cubic KBaLaWO6 (F-43m), (110) surface plane by ML-r2SCAN => surface energy 0.92 J/m²
orthorhombic Ba4Sr2Hf3O12 (Pbam), (110) surface plane by ML-r2SCAN => surface energy 1.09 J/m²
orthorhombic La2ScSn2 (Immm), (011) surface plane by ML-r2SCAN => surface energy 0.90 J/m²
orthorhombic Fe14NiPd7Rh10 (Cmcm), (130) surface plane by ML-r2SCAN => surface energy 2.16 J/m²
tetragonal La2WC2 (P42/mnm), (101) surface plane by ML-r2SCAN => surface energy 1.28 J/m²
SrMoGe4 (Pbam), (110) surface by ML-r2SCAN => surface energy 0.91 J/m²
Th2PbO6 (P-3m1), (0001) surface by ML-r2SCAN => surface energy 0.91 J/m²
tetragonal YTiGe2Pd12 (P-4), (111) surface plane by ML-r2SCAN => surface energy 1.59 J/m²